Estimated by a model fitted to DFT

Formula & Functional & Remark & Result \\
\hline
Pm-3m TmAu(100) on Fd-3m HfW2(100) & ML-predicted r2SCAN+rVV10 & - & work per unit area to separate the interface into two free surfaces 3.92 J/m2 \\
TaC(100) (Fm$\bar{3}$m)/YPO$_4$(110) (I4$_1$/amd) interface & ML-predicted r2SCAN+rVV10 & this method failed a lab check: work of separation & work per unit area to separate the interface into two free surfaces 0.79 J/m2 \\
Zr$_2$Si(001) (I4/mcm)/TiAl(101) (P4/mmm) interface & ML-predicted r2SCAN+rVV10 & - & work per unit area to separate the interface into two free surfaces 3.36 J/m2 \\
Cu$_2$O(111) (Pn$\bar{3}$m)/HfS$_2$(0001) (P$\bar{3}$m1) interface & ML-predicted r2SCAN+rVV10 & - & work per unit area to separate the interface into two free surfaces 0.74 J/m2 \\
ZnSb(100) (Pbca)/Th$_2$N$_2$Te(102) (I4/mmm) interface & ML-predicted r2SCAN+rVV10 & - & work per unit area to separate the interface into two free surfaces 0.46 J/m2 \\
RbHoO$_2$(10$\bar{1}$4) (R$\bar{3}$m)/CaZnF$_4$(001) (I4$_1$/a) interface & ML-predicted r2SCAN+rVV10 & - & work per unit area to separate the interface into two free surfaces 0.82 J/m2 \\
CoGa(110) (Pm$\bar{3}$m)/CaBr$_2$(110) (Pnnm) interface & ML-predicted r2SCAN+rVV10 & this method failed a lab check: work of separation & work per unit area to separate the interface into two free surfaces 0.34 J/m2 \\
Bi$_4$Se$_3$(0001) (R$\bar{3}$m)/Zr$_3$GeO$_8$(001) (I$\bar{4}$2m) interface & ML-predicted r2SCAN+rVV10 & this method failed a lab check: work of separation & work per unit area to separate the interface into two free surfaces 0.39 J/m2 \\
Na(110) on a rock salt-type VC(110) substrate & ML-predicted r2SCAN+rVV10 & this method has passed no lab check, and failed one on pairs that react & reversible work per unit area to separate the interface into two free surfaces 1.82 J/m2 \\
Mo$_2$C(101) (Pbcn)/NdZn(111) (Pm$\bar{3}$m) interface & ML-predicted r2SCAN+rVV10 & - & work per unit area to separate the interface into two free surfaces 3.44 J/m2 \\
Ti$_5$Te$_4$(110) (I4/m)/La$_2$SiO$_5$(100) (P2$_1$/c) interface & ML-predicted r2SCAN+rVV10 & this method failed a lab check: work of separation & work per unit area to separate the interface into two free surfaces 0.71 J/m2 \\
ScNi$_2$(111) (Fd$\bar{3}$m)/InAs(111)A (F$\bar{4}$3m) interface & ML-predicted r2SCAN+rVV10 & this method failed a lab check: work of separation & work per unit area to separate the interface into two free surfaces 2.44 J/m2 \\
MoB$_2$(10$\bar{1}$4) (R$\bar{3}$m)/BaAg$_5$(0001) (P6/mmm) interface & ML-predicted r2SCAN+rVV10 & - & work per unit area to separate the interface into two free surfaces 2.2 J/m2 \\
NiAl(110) on a TiO$_2$(101) (anatase type) substrate & ML-predicted r2SCAN+rVV10 & this method failed a lab check: a work of adhesion's change between two substrates & reversible work per unit area to separate the interface into two free surfaces 0.85 J/m2 \\
Pt(100) (Fm$\bar{3}$m)/SrAu$_2$O$_4$(100) (I4$_1$/a) interface & ML-predicted r2SCAN+rVV10 & this method failed a lab check: work of separation & work per unit area to separate the interface into two free surfaces 2.49 J/m2 \\
Nb$_3$Au(110) (Pm$\bar{3}$n)/KLaO$_2$(10$\bar{1}$4) (R$\bar{3}$m) interface & ML-predicted r2SCAN+rVV10 & this method failed a lab check: work of separation & work per unit area to separate the interface into two free surfaces 1.39 J/m2 \\